Learned estimates of DFT results for known or invented materials (not calculations)

1. LaPd<sub>2</sub>AsP (P4/nmm, #129): ML-r2SCAN RMS Fermi velocity 5.92 ×10⁵ m/s